Predictions of a model fitted to DFT for real and hypothetical materials

[ML-DFT (r2SCAN)] ScAl2 [I41/amd]: lateral contraction ratio ν = 0.200
[ML-DFT (r2SCAN)] NdCo4Au [F-43m]: lateral contraction ratio ν = 0.391
[ML-r²SCAN+rVV10] C14H8Ag2N8 [P-1]: lateral contraction ratio ν = 0.334
[ML-r²SCAN+U] Ni3(TaO4)2 [P3121]: lateral contraction ratio ν = 0.322
[ML-DFT (r2SCAN)] Zr4Sc4Ge5As4 [Cmcm]: lateral contraction ratio ν = 0.243
[ML-DFT (r2SCAN)] La8Pt [I4/mmm]: lateral contraction ratio ν = 0.290
[ML-DFT (r2SCAN)] YIr6Te4 [P-6m2]: lateral contraction ratio ν = 0.375
[ML-DFT (r2SCAN)] WNi2Zn5 [I4/mmm]: lateral contraction ratio ν = 0.323
[ML-DFT (r2SCAN)] BaSr2SnS4 [Cm]: lateral contraction ratio ν = 0.268
[ML-DFT (r2SCAN)] La3CuIn2 [P4/mmm]: lateral contraction ratio ν = 0.320
[ML-DFT (r2SCAN)] La3Pd4B4 [Immm]: lateral contraction ratio ν = 0.361
[ML-DFT (r2SCAN)] Ta3Ga4Cu8Au12 [P-3m1]: lateral contraction ratio ν = 0.407